Neural-network predictions (not calculations).

Au3MnTi2Y9S3O6 in P-3m1; ML-r²SCAN+rVV10; Drude plasma energy (maximum over directions): 2.7 eV
tetragonal Ir3Si(101)/hexagonal CaAgP(10-10) stack; ML-r²SCAN+rVV10 with HSE06 band edges (remark: this method failed a lab check); Schottky barrier Φp: 0.0 eV
Al2AgPSe2 in I-4m2; ML-r²SCAN+rVV10 and r²SCAN; 12 component of the elastic stiffness tensor in Voigt notation: 37 GPa
Bi5Ir5Nb4 in I-4; ML-r²SCAN shifted to the HSE06 gap; n⊥c (λ = 589 nm): 6.1
Rb2TeSe3 in P21/c; ML-r²SCAN+rVV10; ΘD: 126 K
TlSm2(10-10) slab in P6_3/mmc; ML-r2SCAN; mean of the two principal surface stresses (tension positive): 1.1 N/m
Al2Ga6CoRe3 in C222; ML-r2SCAN; DOS(EF): 0.37 per eV per atom
Sr4Zn3Ni2AgGe4Ru2 in I4/mmm; ML-r2SCAN; avg. Im ε_inter for λ from 800 to 2500 nm: 23
Pd3CuGa2 in Ibam; ML-r2SCAN; speed of sound (longitudinal): 4.6 km s⁻¹
amorphous Sb28Ge22S50; ML-r²SCAN+rVV10 (remark: a learned potential made the glass); mean coordination number: 3
Pd2CsO3 in R-3m, evaluated at temperature T = 300 K; ML-r2SCAN; 90% thermal conductivity accumulation frequency: 276 cm-1
zinc indium selenide (ZnIn2Se4) in I-4; ML-r²SCAN+rVV10 and r²SCAN; largest squared thickness coupling factor: 1.0 %
Sc2Y3S7 in C2/m; ML-r2SCAN; resistivity × MFP along the best axis: 30 ×10⁻¹⁶ Ω m²
ZnBiAgF6 in P-31c; ML-r2SCAN; Frohlich constant for electrons: 5
IrMg2 in I4/mmm; ML-r2SCAN; 12 component of the elastic stiffness tensor in Voigt notation: 56 GPa
BiSF in P3m1; ML-r²SCAN+rVV10 shifted to the HSE06 gap; ideal solar cell efficiency η (thickness L = 0.5 μm, direct absorption): 11 %
PbF2(111) with a Ni(001) overlayer; ML-r²SCAN+rVV10; interfacial separation: 1.9 Å
BaCo2Ta2O8 in C2/m; ML-HSE06; refractive index anisotropy (Δn): 0.05
Al8GaAu2 in C2/m; ML-r2SCAN; quasi-static Q_LSPR (−ε1/ε2) at 633 nm: 0.4
I-42d CuInSe2(101) on Immm RbO(011), fit 3; ML-r²SCAN+rVV10 with HSE06 band edges; conduction band offset Ec(CuInSe2) − Ec(RbO): -2.9 eV
lisiguangite (PtCuBiS3), tin atom occupying a bismuth lattice site (Sn_{Bi}); ML-r²SCAN with HSE06 band edges (remark: further charges may be stable); acceptor level (0/1−) below Ec: 1.2 eV
Cu2Ni(NH3)2(CN)6 in P-3m1; ML-r²SCAN+rVV10 shifted to the HSE06 gap; absorption threshold for vertical transitions at α = 10 μm⁻¹: 4.7 eV
Al2Zn5 in C2/c; ML-r2SCAN; absorption cross section per particle volume (C_abs/V) for a small sphere immersed in water, 400 to 700 nm: 4.6 μm²/μm³
CaHf4ZrCo5Sb4Te2 in P3m1; ML-r2SCAN; crystallographic density Dx: 9 g cm⁻³